Approximate values from a learned model for known or invented materials

tetragonal HgCdTe₂(100) [zincblende (110)]/tetragonal ZrO₂(100) interface, coincidence cell 2 by ML-r2SCAN+rVV10 (remark: this method failed a lab check) → work of separation 0.5 J/m²
hexagonal Zr₂SiP(10-10) surface in P6₃/mmc, #194 by ML-DFT-PBEsol → work function 4.2 eV
MoO3 in P21/c, O migration by the vacancy mechanism, charge: -2, path: the easiest by ML-r2SCAN on a learned potential's paths → migration barrier 0.8 eV
Ag(100) contact to single-layer GeS by ML-r2SCAN+rVV10 → unrelaxed work of separation 0.8 J/m²
orthorhombic Mg₃CdGaAgS₆ in Pmn2₁, #31, temperature: 300 by ML-r2SCAN+rVV10 → mean lattice thermal conductivity with one isotope of each element at 300 K by the Boltzmann equation in r2SCAN 2.4 W/(m K)
tetragonal CaCd₂BeO₄ in I-42m, #121 by ML-DFT-r2SCAN → static dielectric constant 10
trigonal BaCrReO₆ in P312, #149 by ML-r2SCAN+U, with HSE06's ε∞ → static dielectric constant 15
monolayer ZrS3 on Pd(110) by ML-r2SCAN+rVV10 with HSE06 band edges (remark: this method failed a lab check) → electron barrier 0.5 eV
Cu₃Au(111)/fluorite-structured CeO₂(111) interface by ML-r2SCAN+rVV10 with HSE06 band edges → electron barrier 0.8 eV
hexagonal Ba₇HgS₈ in P6₃mc, #186 by ML-HSE06, on the structure from r2SCAN+rVV10 → electronic permittivity 4.7
AlN(000-1) with an YNi overlayer by ML-r2SCAN with HSE06 band edges (remark: this method failed a lab check) → electron barrier 2.2 eV
orthorhombic BaZnPtTe₃ in Cmc2₁, #36, temperature: 300 by ML-DFT-r2SCAN → mean lattice thermal conductivity with one isotope of each element at 300 K by the Boltzmann equation in r2SCAN 1.0 W/(m K)
trigonal Ba₁₀(TaO₄)₆S in P-3, #147 by ML-DFT-r2SCAN → electronic permittivity 4.1
Lu3Co on amorphous SiO2 by ML-DFT-r2SCAN (remark: a learned potential made the glass; this method failed a lab check) → effective work function 3.2 eV
cubic lanthanum antimonide in Fm-3m, #225, neutral Sb vacancy defect, Sb-rich by ML-r2SCAN+rVV10 → formation energy 3.4 eV
cubic MgCd₂Zn in Fm-3m, #225 by ML-DFT-r2SCAN → phonon-limited resistivity at 300 K 7 μΩ cm
orthorhombic CaRuSiSe₅ in Pca2₁, #29, Seᵢ diffusion, path: the easiest by ML-r2SCAN+rVV10 on a learned potential's paths → migration barrier 0.5 eV
Sr₀.₅Pb₀.₅Zr₀.₂₅Hf₀.₇₅O₃/PbTiO₃ heterojunction, coherently strained to (001)-oriented BaSnO₃ by an ML model of a dielectric-dependent hybrid+SOC (remark: this method failed a lab check) → hole barrier from the first layer into the second -0.2 eV
trigonal CsRbPdF₆ in P3m1, #156 by ML-DFT-r2SCAN → electronic permittivity 2.4
Tl2Mn3F8 in Cmmm by ML-r2SCAN+U → mean electron effective mass 0.6 m_e
orthorhombic Na₂Y₂U₂Cu₂S₉ in Cmcm, #63 by ML-DFT-r2SCAN → electronic permittivity by r2SCAN 7.0
β-(Al₀.₇₅Ga₀.₂₅)₂O₃/β-Al₀.₇₅In₀.₅Ga₀.₇₅O₃ heterojunction, coherently strained to (010)-oriented β-Al₀.₇₅In₀.₂₅GaO₃ by an ML model of a dielectric-dependent hybrid+SOC (remark: this method failed a lab check) → electron barrier from the first layer into the second -1.5 eV
trigonal BeHgSe₂ in P3m1, #156, Hg-on-Be antisite, under the most favorable growth conditions for the defect by ML-r2SCAN+rVV10 with HSE06 band edges (remark: further charges may be stable) → formation energy with Fermi level in mid gap 0.0 eV
amorphous Si0.9Al0.1O0.43N1.01 on GaAs by ML-r2SCAN with hybrid band edges (remark: a learned potential made the glass; this method failed a lab check) → electron barrier 2.6 eV